Calculated results with some random noise added

- α-Al2O3 in R-3c, Ca on Al's site next to N on O's site: approximate HSE06 (remark: Ca_Al–N_O(+5) may not be converged) binding energy (positive if they attract) (Ca_Al(+2) + N_O(+3) → Ca_Al–N_O(+5)) 1.9 eV